Estimates from a network trained on simulations for possibly hypothetical materials.

We ran ML-r2SCAN+rVV10 and HSE06 on RaAs2F12 (P-1, #2) and found that its low-frequency dielectric constant is 5.1.
We ran ML-r2SCAN+U, with HSE06's ε∞ on YInO3 (R-3c) and found that its low-frequency dielectric constant is 22.
When Ni2HfO4 (P1, #1) is calculated with ML-r2SCAN+U and HSE06, the low-frequency dielectric constant is 14.
When ordered CsIn0.5Ga0.5Te2 (Fmmm, #69) is calculated with ML-r2SCAN and r2SCAN+rVV10, the low-frequency dielectric constant is 9.